Estimates for ideal, clean interfaces

Crystal	Theory	Remark	Work of separation (WoS) [J m-2]
P6222 NbSi2(10-10) on a P-3m1 ZrSe2(0001) substrate	ML-r²SCAN+rVV10	this method failed a lab check: work of separation	1.25
P42/mnm TaO2(101) on Fm-3m Cu(100)	ML-r²SCAN+rVV10	-	1.7
P213 RhSi(110) on a P42/mnm SnO2(100) substrate	ML-r²SCAN+rVV10	this method failed a lab check: work of separation	2.42
P21/c LaTaO4(100) on a Fm-3m Rb2Se(110) substrate	ML-r²SCAN+rVV10	-	0.93